At the ML-r2SCAN+rVV10 with HSE06 band edges level, a S-on-Al antisite defect in AlAuS₂ in P6₃/mmc (in the growth that favours it most) (remark: further charges may be stable) shows a defect formation energy E^f for a mid-gap Fermi level of 2.95 eV.